Estimates for ideal, clean interfaces

rock-salt ThP(100) deposited on tetragonal PdHg(110) / ML-predicted r²SCAN+rVV10 / work of separation: 1.77 J/m²
Fd-3m YRh2(100) on P4/nmm ZrSiSe(001) / ML-predicted r²SCAN+rVV10 / work of separation: 1.64 J/m²
tetragonal SrS2(100) deposited on wurtz-stannite Cu2ZnSiS4(010) / ML-predicted r²SCAN+rVV10 / work of separation: 0.99 J/m²
hexagonal Hf5Ge3(10-10) deposited on cubic Yb(110) / ML-predicted r²SCAN+rVV10 / work of separation: 2.02 J/m²
tetragonal MoSi2(001) deposited on cubic TlBr(100) / ML-predicted r²SCAN+rVV10 (remark: this method failed a lab check: work of separation) / work of separation: 0.46 J/m²
MAX-phase Ti2AlN(0001) deposited on trigonal SrGeTeO6(0001) / ML-predicted r²SCAN+rVV10 (remark: this method failed a lab check: work of separation) / work of separation: 0.52 J/m²
Zr(0001)–β-NaFeO2-structured MgSiN2(100) interface / ML-predicted r²SCAN+rVV10 (remark: this method failed its lab check) / work of separation: 2.75 J/m²
antifluorite Rh2P(111) deposited on trigonal BiPO4(0001) / ML-predicted r²SCAN+rVV10 (remark: this method failed a lab check: work of separation) / work of separation: 0.94 J/m²
cubic AcH2(110) deposited on cubic Ta3Al2C(110) / ML-predicted r²SCAN+rVV10 / work of separation: 1.97 J/m²
P-6m2 ZrTe(10-10) on Cmcm YSi(010) / ML-predicted r²SCAN+rVV10 / work of separation: 1.31 J/m²
rock-salt TbTe(100) deposited on rock-salt MgO(100) / ML-predicted r²SCAN+rVV10 (remark: this method failed a lab check: work of separation) / work of separation: 0.34 J/m²
CuPd(110)–MoSi-terminated A15-structured Mo3Si(001) interface / ML-predicted r²SCAN+rVV10 (remark: this method has passed no lab check, and failed one on pairs that react) / work of separation: 3.92 J/m²
tetragonal InGaSb2(100) [zincblende (110)] deposited on tetragonal BaSrTi2O6(100) [perovskite (110)] / ML-predicted r²SCAN+rVV10 / work of separation: 0.78 J/m²
orthorhombic W2C(111) deposited on triclinic Ca2V2O7(100) / ML-predicted r²SCAN+rVV10 (remark: this method failed a lab check: work of separation) / work of separation: 2.24 J/m²
fcc Pd(111) deposited on tetragonal Mn2Au(110) / ML-predicted r²SCAN+rVV10 / work of separation: 3.93 J/m²
cubic Mo3Ge(100) deposited on cubic LaSn3(110) / ML-predicted r²SCAN+rVV10 / work of separation: 2.78 J/m²